Estimates for ideal, clean interfaces

Task: estimate the ML-predicted r2SCAN+rVV10 result for a monoclinic Cu₆Sn₅ (100)/cubic Li (110) stack.
Answer: interfacial work of separation 1.76 J/m²

Task: estimate the ML-predicted r2SCAN+rVV10 result for a tetragonal TbVO₄ (100)/rhombohedral BaTiF₆ (112̄0) stack.
Answer: interfacial work of separation 0.51 J/m²

Q: What does ML-predicted r2SCAN+rVV10 give for a tetragonal Nb₄N₅ (100)/orthorhombic YSi (111) stack?
A: The interfacial work of separation is 2.1 J/m².

Task: estimate the ML-predicted r2SCAN+rVV10 result for Al(001) on Ti2N(110) (anti-rutile structure) (remark: this method has passed no lab check, and failed one on pairs that react).
Answer: interfacial work of separation 3.15 J/m²